A fitted model's guesses for known or invented materials (not calculations):

We ran ML-r2SCAN on IrMnCsH6 (P21/c) and found that its average LTC at 300 K excluding isotope scattering, from r2SCAN Boltzmann transport calculations is 1.4 W/m-K.
We ran ML-r2SCAN on Y2OSe2 (P21/c) (300 K) and found that its isotope-pure lattice thermal conductivity (LTC) is 3.0 W/m-K.